Approximate values from a learned model for known or invented materials (not calculations).

[ML-r2SCAN+rVV10 with HSE06 band edges] Mn2TeS6 (C2/m), antisite S on the Te sublattice (S_{Te}), in the growth that favours it most (remark: further charges may be stable): defect formation energy with E_F halfway between the VBM and CBM = 0.41 eV
[ML-r2SCAN with HSE06 band edges] BaGeSi3O9 (P-6c2), Se on Si's site, in the growth that favours it most (remark: further charges may be stable): defect formation energy with E_F halfway between the VBM and CBM = 2.94 eV
[an ML model of the study of a defect (r2SCAN, against HSE06's band edges)] Mg2GeSiN4 (Pmn21), interstitial Li (Li_{i}) (remark: further charges may be stable): defect formation energy (DFE) with E_F at the center of the band gap, under defect-favoring growth conditions = 1.32 eV
[ML-r2SCAN with HSE06 band edges] ScTaO4 (scandium tantalate) (Cmcm), Sc vacancy (V_{Sc}), in the growth that favours it most (remark: further charges may be stable): defect formation energy with E_F halfway between the VBM and CBM = 2.76 eV